Surrogate-model predictions

ML-r2SCAN+rVV10 gives CaTi2O4(001)/hexagonal niobium nitride (10-10) a work of separation per unit area of 2.18 J/m².
ML-r2SCAN+rVV10 gives LaRh2(100)/Cu2CdSiTe4(001) (remark: this method failed a lab check: work of separation) a work of separation per unit area of 1.72 J/m².
ML-r2SCAN+rVV10 predicts that niobium-tin(100)/Ag2BaSnSe4(001) (remark: this method failed a lab check: work of separation) has a work of separation per unit area of 2.29 J/m².
ML-r2SCAN+rVV10 gives R-3 La4Ti3O12(10-14) on P2/c GdTaO4(001) a work of separation per unit area of 1.56 J/m².